Machine-learning estimates, not calculations

When the VSi2(0001)/Ga(010) interface is calculated with ML-r2SCAN+rVV10 (remark: this method has passed no lab check, and failed one on pairs that react), the ideal work of separation is 2.27 J m-2.